Learned estimates of DFT results for possibly hypothetical materials (not calculations).

- monoclinic YRhZn<sub>3</sub> (space group P2<sub>1</sub>/m): ML-DFT (r2SCAN) Re(ε) at 633 nm -5
- monoclinic Hf<sub>2</sub>Y<sub>2</sub>C<sub>3</sub> (space group C2/m): ML-DFT (r2SCAN) Re(ε) at 633 nm 5
- tetragonal Ca<sub>2</sub>La<sub>2</sub>Y<sub>2</sub>Ag<sub>3</sub>Ge<sub>3</sub>Pd<sub>8</sub> (space group I-4m2): ML-DFT (r2SCAN) Re(ε) at 633 nm 0
- tetragonal Hf<sub>2</sub>NiCu (space group P4/mmm): ML-DFT (r2SCAN) Re(ε) at 633 nm -3
- tetragonal Ni<sub>2</sub>RhBi (space group I-4m2): ML-DFT (r2SCAN) Re(ε) at 633 nm -5
- monoclinic Mg<sub>2</sub>IrAl<sub>2</sub> (space group P2<sub>1</sub>): ML-DFT (r2SCAN) Re(ε) at 633 nm -3
- triclinic Ti<sub>9</sub>Al<sub>6</sub>FeSe<sub>4</sub> (space group P-1): ML-DFT (r2SCAN) Re(ε) at 633 nm 2
- In2Ge3N4 (space group P21/m): ML-DFT (r2SCAN) Re(ε) at 633 nm 8